Surrogate-model predictions

At the ML-r2SCAN+rVV10 level, Fd-3m ZrW2(110) on P63/mmc K3Sb(0001) (remark: this method failed a lab check: work of separation) shows a work of separation of 1.16 J/m².
According to ML-r2SCAN+rVV10, Zr5Te6(10-10)/Ta(110) has a work of separation of 2.74 J/m².